Machine-learning estimates for known or invented materials (not first-principles results):

| Formula | Space group | Theory | V/N [Å3/atom] |
|---|---|---|---|
| Ag1 Cu1 O4 Rb4 Te4 V2 | No. 5 | ML-r2SCAN+U | 28.4 |